Output of a DFT surrogate for possibly hypothetical materials:

| Compound | Symmetry | System | Method | Remark | Result |
|---|---|---|---|---|---|
| hexagonal ordered ZnGa₀.₅Al₁.₅ | P6₃/mmc, No. 194 | - | ML-r2SCAN | - | wavelength of the dip in reflectivity 608 nm |
| BaDyCuTe3 | Cmcm | (130) surface | ML-r²SCAN+rVV10 | 4f levels left out | estimated band gap energy at the crystal face 0.78 eV |
| trigonal KHg₅H₁₂N₂Cl₁₃O₁₄ | P3m1, No. 156 | - | ML-r²SCAN+rVV10 | - | hole DOS mass mdh 11.7 mₑ |
| trigonal Cs₂PoO₃ | P321, No. 150 | - | ML-r²SCAN+rVV10 shifted to the HSE06 gap | - | photon energy hν at the 1 per micron onset of direct absorption 4.64 eV |
| monoclinic Co₃(PO₄)₂(OH)₂ | P2₁/c, No. 14 | - | ML-r²SCAN+U shifted to the HSE06 gap | - | static refractive index n(0) 1.76 |
| Rb2CdTiF8 | Cmmm | - | ML-r2SCAN | - | cohesive energy per atom 4.39 eV per atom |
| K3Zr3V2Te12 | P4/nmm | - | ML-r²SCAN+rVV10 | - | vibrational contribution to the free energy at 50 K 19.7 meV atom⁻¹ |
| monoclinic Na₂CuO₂F | C2/m, No. 12 | - | ML-r²SCANh | - | E(lowest non-FM order) − E(FM) -5 meV per magnetic atom |